hexagonal CdSe (11-20) grown on Sr3SnO (100), fit 2
functional: ML-r2SCAN+rVV10
remark: this method failed a lab check
work of separation (WoS): 1.33 J m⁻²

TbAs (100) grown on hexagonal C (0001)
functional: ML-r2SCAN+rVV10
remark: this method failed a lab check
work of separation (WoS): 0.38 J m⁻²

InGaN2 (100) [wurtzite (11-20)] grown on Ba2SnO4 (001)
functional: ML-r2SCAN+rVV10
remark: this method failed a lab check
work of separation (WoS): 1.68 J m⁻²

Re (10-10) grown on BeTe (110)
functional: ML-r2SCAN+rVV10
remark: this method failed a lab check
work of separation (WoS): 1.96 J m⁻²

BaGeO3 (001) grown on hexagonal CdS (10-10), fit 2
functional: ML-r2SCAN+rVV10
remark: this method failed a lab check
work of separation (WoS): 0.63 J m⁻²

Cs2Se3 (010) grown on LiAlGe (110)
functional: ML-r2SCAN+rVV10
remark: this method failed a lab check
work of separation (WoS): 0.52 J m⁻²

Ta (110) grown on ZrSe3 (001)
functional: ML-r2SCAN+rVV10
remark: this method failed a lab check
work of separation (WoS): 2.89 J m⁻²

Pt (111) grown on TaSi2 (10-10)
functional: ML-r2SCAN+rVV10
remark: this method failed a lab check
work of separation (WoS): 4.94 J m⁻²